amorphous Te71Bi21Ta8 oxide was studied in ML-r2SCAN+rVV10 (remark: a learned potential made the glass), where its cation coordination number (mean) equals 4.56.